ML-DFT (r2SCAN) predicts that rhombohedral lanthanum thallium fluoride LaTl<sub>3</sub>F<sub>12</sub> [R-3c] (remark: without LO-TO splitting) has a highest phonon wavenumber at q = 0 (without LO–TO splitting) of 516 cm⁻¹.
ML-DFT (r2SCAN) gives tetragonal GeSi<sub>2</sub>As<sub>4</sub> [I-42m] (remark: without LO-TO splitting) a highest phonon wavenumber at q = 0 (without LO–TO splitting) of 412 cm⁻¹.
ML-r2SCAN+rVV10 gives Rb3SbS3 [P213] (remark: without LO-TO splitting) a highest phonon wavenumber at q = 0 (without LO–TO splitting) of 341 cm⁻¹.
ML-r2SCANh predicts that hexagonal titanium niobium oxide TiNb<sub>3</sub>O<sub>6</sub> [P6<sub>3</sub>/mcm] (remark: without LO-TO splitting) has a highest phonon wavenumber at q = 0 (without LO–TO splitting) of 722 cm⁻¹.
ML-r2SCANh gives tetragonal FeAg(O<sub>2</sub>)<sub>2</sub> [I4<sub>1</sub>/a] (remark: without LO-TO splitting) a highest phonon wavenumber at q = 0 (without LO–TO splitting) of 802 cm⁻¹.
ML-DFT (r2SCAN) gives cubic magnesium hafnium nitride MgHf<sub>6</sub>N<sub>8</sub> [Fm-3m] (remark: without LO-TO splitting) a highest phonon wavenumber at q = 0 (without LO–TO splitting) of 652 cm⁻¹.
ML-DFT (r2SCAN) gives orthorhombic HCrHfSe<sub>4</sub> [Imma] (remark: without LO-TO splitting) a highest phonon wavenumber at q = 0 (without LO–TO splitting) of 1061 cm⁻¹.
ML-DFT (r2SCAN) gives monoclinic NaAgSiS<sub>3</sub> [Cc] (remark: without LO-TO splitting) a highest phonon wavenumber at q = 0 (without LO–TO splitting) of 589 cm⁻¹.